Estimated by a model fitted to DFT

[ML-predicted r2SCAN+rVV10] Fddd RuGa2(010) on P312 SrGeTeO6(11-22): ideal work of separation = 1.49 J m-2